# Output of a DFT surrogate for materials that may not exist

When a La4Cr3PdSi4B12(110) slab [C222] is calculated with ML-r²SCAN, the work function is 3.79 eV.